Compound & Space group & Case & Theory & VBM depth below vacuum [eV] \\
\hline
Rb2CdCl4 & Imma & (101) surface & ML-r²SCAN & 6.4 \\